Predictions of a model fitted to DFT for materials that may not exist (not first-principles results):

SrLa2SnO6 (space group R-3m) by ML-HSE -> predicted energy gap 4.75 eV
BiTa3(PO4)6 (space group R3) by ML-r²SCAN -> effective mass (holes) 13.9 mₑ
tin(100) on tungsten trioxide (−101) (monoclinic tungsten trioxide structure) by ML-r²SCAN+rVV10 with HSE06 band edges -> Schottky barrier Φ_n 0.00 eV
LaZn(110)/lanthanum niobate (010) interface by ML-r²SCAN+rVV10 with HSE06 band edges (remark: this method failed a lab check) -> Schottky barrier Φ_n 0.52 eV
K4LaInCu6H12 (space group P21) by ML-r²SCAN -> B_0 31.3 GPa
non-crystalline As19Sb15S66 by ML-r²SCAN+D3 (remark: a learned potential made the glass) -> predicted electronic gap not counting tail states 1.82 eV
La2MoO6 (space group P42/mnm), (110) slab, from the bulk band edges by ML-HSE -> ionisation energy 6.93 eV
TmHO (space group P1) by ML-HSE (remark: 4f levels left out) -> predicted energy gap 4.55 eV
SrYNiTaO6 (space group P21) by ML-r²SCAN+U -> E_f -3.14 eV/atom
amorphous As56Y36B8 oxynitride with 50% N by ML-r²SCAN+rVV10 (remark: a learned potential made the glass) -> formation energy per atom (E_form) -1.74 eV/atom
Mn4Zn3SiAs6 (space group I-42d) by ML-r²SCAN+rVV10, quasi-harmonic to first order -> mean linear thermal expansion coefficient at 300 K from r2SCAN 6.5 ppm/K
crystalline Si3TiN4 electrode on amorphous alumina by ML-r²SCAN (remark: a learned potential made the glass; this method failed a lab check) -> EWF 3.86 eV
non-crystalline B73C13H14 (ρ = 2.281 g/cm³) by ML-r²SCAN+rVV10 (remark: a learned potential made the glass) -> modulus of elasticity in tension 320 GPa
CaAlON (space group Pca21) by ML-r²SCAN -> effective mass (holes) 1.62 mₑ
YGa3Fe2O9 (space group P31m) by ML-r²SCAN -> effective mass (holes) 4.2 mₑ
non-crystalline Ge54As9S18Se19 by ML-r²SCAN+rVV10 (remark: a learned potential made the glass) -> volumetric mass density 4.50 g/cm3